Estimated by a model fitted to DFT

crystal & functional & work of separation W$_{sep}$ [J m⁻²] \\
\hline
film of tetragonal Sr$_4$P$_2$O(001) on hexagonal InGaO$_3$(10-12) & surrogate r²SCAN+rVV10 & 1.11 \\